Rough figures, taken from calculations and perturbed at random

Formula & Space group & System & Functional & Remark & Result \\
\hline
α-aluminium oxide & - & substitutional C impurity at the O site complexed with an O vacancy defect (C$_{O}$–v$_{O}$) & approximate hybrid DFT (HSE06) & C_O–v_O(+6) can rearrange into a lower defect; the host may rearrange around C_O–v_O(+6); C_O–v_O(+6) may not be converged; C_O(+4) may not be converged & binding energy (positive if they attract) (C_O(+4) + v_O(+2) → C_O–v_O(+6)) -1.71 eV \\
monoclinic HfO2 & P21/c & F on O's site next to Sc on Hf's site & approximate hybrid DFT (HSE06) & at or just beyond a band edge in HSE06 & transition level below conduction band (-1/-2) -0.26 eV \\
diamond cubic elemental silicon & Fd$\bar{3}$m, cubic & substitutional Bi complexed with substitutional S (Bi$_{Si}$–S$_{Si}$) & approximate hybrid DFT (HSE06) & - & binding energy (positive if they attract) (Bi_Si(0) + S_Si(0) → Bi_Si–S_Si(0)) 1.65 eV \\